compound  method  remark  work of adhesion (capped at twice the metal surface energy) [J m-2]
Ir (001)/Ta-terminated 211 MAX-type Ta2AlC (0001) interface  ML-r2SCAN+rVV10  this method failed a lab check  6
Al (111)/TaN-terminated ε-Fe2N-type Ta2N (10−11) interface  ML-r2SCAN+rVV10  this method failed a lab check  2.1
Ni (001)/CrB-type VB (101) interface  ML-r2SCAN+rVV10  this method failed a lab check  5.0
Ni(001) on TiSi2(001) (C54 structure)  ML-r2SCAN+rVV10  this method failed a lab check  4.9
Cd (0001)/C40-type NbSi2 (0001) interface  ML-r2SCAN+rVV10  this method failed a lab check  0.9
Os (0001)/TaN-terminated TaN (0001) (ε-TaN type) interface  ML-r2SCAN+rVV10  this method failed a lab check  3.0
Ga (010)/wurtzite-type ZnO (10−10) interface  ML-r2SCAN+rVV10  this method failed a lab check  1.5
Rh(001) on Pd2Si(0001) (Fe2P structure)  ML-r2SCAN+rVV10  this method failed a lab check  4.0
Bi (0001)/Al-terminated γ-LiAlO2-type LiAlO2 (101) interface  ML-r2SCAN+rVV10  this method failed a lab check  0.40
Fe(110) on ZrSi(210) (FeB structure)  ML-r2SCAN+rVV10  this method failed a lab check  3.6
Al(001) on ZnO(10−10) (wurtzite structure)  ML-r2SCAN+rVV10  this method failed a lab check  1.8
Ag (001)/MnP-type PtSi (111) interface  ML-r2SCAN+rVV10  this method failed a lab check  2.1
Bi (0001)/zircon-type ZrSiO4 (100) interface  ML-r2SCAN+rVV10  this method failed a lab check  0.36
Cr (110)/wurtzite-type ZnO (10−10) interface  ML-r2SCAN+rVV10  this method failed a lab check  2.3
Ni (001)/MnP-type NiGe (210) interface  ML-r2SCAN+rVV10  this method failed a lab check  3.3
V (110)/Sn-terminated orthorhombic perovskite-type CaSnO3 (010) interface  ML-r2SCAN+rVV10  this method failed a lab check  3.9
Fe (110)/Sn-terminated orthorhombic perovskite-type SrSnO3 (010) interface  ML-r2SCAN+rVV10  this method failed a lab check  2.5
Mg (0001)/TiSi2 (010) (C54 type) interface  ML-r2SCAN+rVV10  this method failed a lab check  1.3
Pb (111)/Al-terminated 312 MAX-type Ti3AlC2 (0001) interface  ML-r2SCAN+rVV10  this method failed a lab check  0.9
Pt3Sn(111) on Si-ended RuSi(111) (caesium chloride structure)  ML-r2SCAN+rVV10  this method failed a lab check  3.0
Ir (111)/B-terminated aluminium diboride-type AlB2 (10−14) interface  ML-r2SCAN+rVV10  this method failed a lab check  4.0
RuAl(110) on Mo2N(100) (anti-anatase structure)  ML-r2SCAN+rVV10  this method failed a lab check  4.0
Na (110)/B-type pentoxide-type Nb2O5 (111) interface  ML-r2SCAN+rVV10  this method failed a lab check  0.5
Ti (0001)/rutile-type IrO2 (101) interface  ML-r2SCAN+rVV10  this method failed a lab check  4.6
Nb (110)/N-terminated TaN (0001) (tungsten carbide type) interface  ML-r2SCAN+rVV10  this method failed a lab check  5
W(110) on SnO2(100) (rutile structure)  ML-r2SCAN+rVV10  this method failed a lab check  3.3
Au (111)/antifluorite-type Na2O (111) interface  ML-r2SCAN+rVV10  this method failed a lab check  0.6
Mg (0001)/molybdenum disilicide-type WSi2 (110) interface  ML-r2SCAN+rVV10  this method failed a lab check  1.3
Tl(0001) on TiAl-ended Ti3AlC(001) (antiperovskite structure)  ML-r2SCAN+rVV10  this method failed a lab check  0.9
Pd (001)/wurtzite-type GaN (10−10) interface  ML-r2SCAN+rVV10  this method failed a lab check  2.5
Al(001) on Ta2Si(101) (CuAl2 structure)  ML-r2SCAN+rVV10  this method failed a lab check  2.3
V (110)/B-type pentoxide-type Ta2O5 (110) interface  ML-r2SCAN+rVV10  this method failed a lab check  2.5